Estimates for ideal, clean interfaces

When Pm-3m ScPt3(110) on Fm-3m Pd(100) is calculated with estimated r2SCAN+rVV10, the ideal work of separation is 3.9 J/m². We ran estimated r2SCAN+rVV10 on cubic YPt$_3$(110) grown on orthorhombic AlInN$_2$(100) [wurtzite (11-20)] (remark: this method failed a lab check: work of separation) and found that its ideal work of separation is 2.5 J/m². When cuprite Cu$_2$O(111) grown on rhombohedral Bi$_2$Te$_3$(0001) is calculated with estimated r2SCAN+rVV10, the ideal work of separation is 0.6 J/m². We ran estimated r2SCAN+rVV10 on orthorhombic PtGe(101) grown on trigonal La$_2$O$_2$Se(0001) (remark: this method failed a lab check: work of separation) and found that its ideal work of separation is 1 J/m². When AuCu3-type TmIn$_3$(110) grown on tetragonal ZnF$_2$(100) is calculated with estimated r2SCAN+rVV10 (remark: this method failed a lab check: work of separation), the ideal work of separation is 1.6 J/m². We ran estimated r2SCAN+rVV10 on Fm-3m Ac(111) on Fd-3m LuIr2(111) and found that its ideal work of separation is 3.5 J/m². When orthorhombic Cu$_2$SnTe$_3$(101) grown on rhombohedral Y$_2$C(0001) is calculated with estimated r2SCAN+rVV10, the ideal work of separation is 2.2 J/m². When hexagonal Zr(0001) grown on tetragonal Pd$_4$S(100) is calculated with estimated r2SCAN+rVV10, the ideal work of separation is 4.7 J/m². When P-6m2 MoP(10-10) on R-3m RbNdSe2(0001) is calculated with estimated r2SCAN+rVV10 (remark: this method failed a lab check: work of separation), the ideal work of separation is 0.5 J/m². When Fm-3m Ni(100) on P4/mbm Hf3Si2(111) is calculated with estimated r2SCAN+rVV10, the ideal work of separation is 4.4 J/m². We ran estimated r2SCAN+rVV10 on cubic La(100) grown on cubic BaTe(100) (remark: this method failed a lab check: work of separation) and found that its ideal work of separation is 0.8 J/m². When tetragonal Sn(100) grown on rhombohedral CuInO$_2$(01$\bar{1}$2) is calculated with estimated r2SCAN+rVV10 (remark: this method failed a lab check: work of separation), the ideal work of separation is 1 J/m². We ran estimated r2SCAN+rVV10 on hexagonal Tm(10$\bar{1}$1) grown on hexagonal MoTe$_2$(0001) (remark: this method failed a lab check: work of separation) and found that its ideal work of separation is 1.8 J/m². We ran estimated r2SCAN+rVV10 on P-3m1 Ta2C(0001) on P4/nmm CuMnAs(100) and found that its ideal work of separation is 3.8 J/m². We ran estimated r2SCAN+rVV10 on Cu(001) on Li2O(111) (antifluorite structure) (remark: this method failed a lab check: a work of adhesion's change between two substrates) and found that its ideal work of separation is 0.7 J/m². We ran estimated r2SCAN+rVV10 on anti-anatase-type Mo$_2$N(100) covered by Pt(111) (remark: this method has passed no lab check, and failed one on pairs that react) and found that its ideal work of separation is 4 J/m².